Formula, Symmetry, Functional, Remark, Result
interface between In(101) and YAlO₃(010), -, ML-r2SCAN+rVV10 with HSE06 band edges, -, electron barrier 3.5 eV
Rb₂LiAlAs₂, Ibam, ML-r2SCAN+rVV10, -, hole mass 1.1 m_e
2L-PtI₄, -, ML-r2SCAN+rVV10, this method failed a lab check, work of separation 0.27 J/m²
amorphous Ga77Si16Ti7 oxide, -, ML-r2SCAN+rVV10, a learned potential made the glass, formation energy -2.3 eV/atom